# Learned estimates of DFT results for real and hypothetical materials

We ran ML-DD-RSH-CAM on a vacant O site in Ca<sub>24</sub>CdMg<sub>7</sub>O<sub>32</sub> (Fmmm, no. 69) (remark: further charges may be stable) and found that its donor level (0/+) above E<sub>v</sub> is 4.4 eV.

We ran ML-HSE on Cl<sub>6</sub>CsCuGd (P312, no. 149) and found that its estimated energy gap is 2.3 eV.

We ran ML-r²SCAN+rVV10 on the (0001) facet of Al<sub>2</sub>FeSe<sub>4</sub> (P-3m1, no. 164) and found that its γ<sub>surf</sub> is 0.1 J/m2.

When AlZn6GaCo4Pt8 (R-3m) is calculated with ML-r²SCAN, the estimated energy gap is 0.0 eV.

When Hg on Al's site in AgHg2AlTe4 (I-42m) is calculated with ML-r²SCAN+rVV10 with HSE06 band edges (remark: further charges may be stable), the acceptor level (-/0) above E<sub>v</sub> is 0.0 eV.

When Mg<sub>3</sub>NF<sub>3</sub> (100) on top of Ba<sub>2</sub>ZrO<sub>4</sub> (001), lattice match 2 is calculated with ML-r²SCAN+rVV10 (remark: this method failed a lab check), the separation work is 1.2 J/m2.

We ran ML-r²SCAN+rVV10 on SrSnO<sub>3</sub> (001) on top of Cu (100), lattice match 2 (remark: this method failed a lab check) and found that its separation work is 1.8 J/m2.

We ran ML-r²SCAN and r²SCAN+rVV10 on FeK<sub>2</sub>S<sub>4</sub>V (Fddd, no. 70) and found that its ε<sub>s</sub> is 9.